## P4H6Mn2O6 (space group P21/c)
ML-r2SCAN+U+rVV10 results
F_vib including zero-point energy at 100 K: 139.7 meV/atom